Output of a DFT surrogate for possibly hypothetical materials

When Na3PdKCo3O12 (Ia-3) is calculated with ML-r2SCAN, the cohesive energy is 3.91 eV/atom.
We ran ML-r²SCAN+rVV10 on I12 La7 Ni1 (C222<sub>1</sub>) and found that its cohesive energy is 4.15 eV/atom.
We ran ML-r2SCAN on Li3GeS2 (P2/m) and found that its cohesive energy is 3.57 eV/atom.
When Ag8 Sn1 (I4/mmm) is calculated with ML-r2SCAN, the cohesive energy is 2.86 eV/atom.
We ran ML-r2SCAN on Hg1 Rh4 V1 (Cmmm) and found that its cohesive energy is 4.64 eV/atom.
We ran ML-r2SCAN on LaYb4O(BO3)3 (Cm) and found that its cohesive energy is 6.46 eV/atom.
When BaCa6In6NiAg4 (P-62m) is calculated with ML-r2SCAN, the cohesive energy is 2.90 eV/atom.
We ran ML-r2SCAN on Cu1 Ga1 Ni1 Rh1 (F-43m) and found that its cohesive energy is 4.55 eV/atom.
We ran ML-r2SCAN on Ce4 O7 Se3 Si2 (I4<sub>1</sub>/amd) and found that its cohesive energy is 6.38 eV/atom.
We ran ML-r²SCAN+rVV10 on I7 Tc1 V1 (P2<sub>1</sub>/m) and found that its cohesive energy is 2.78 eV/atom.
We ran ML-r2SCAN on Co5 Ge3 Ni1 (P6<sub>3</sub>/mcm) and found that its cohesive energy is 4.43 eV/atom.
When Ni6 Sr1 Zn6 (Immm) is calculated with ML-r2SCAN, the cohesive energy is 3.14 eV/atom.
We ran ML-r2SCAN on Cu2 S6 Ta3 (Cmcm) and found that its cohesive energy is 5.50 eV/atom.
When Ba3 Pt1 Se2 (Immm) is calculated with ML-r²SCAN+rVV10, the cohesive energy is 4.86 eV/atom.
We ran ML-r2SCAN on Ag2 O7 Ta2 (Pm) and found that its cohesive energy is 5.70 eV/atom.
We ran ML-r²SCAN+rVV10 on Ba3 S4 Sb6 Te8 (Cmcm) and found that its cohesive energy is 3.43 eV/atom.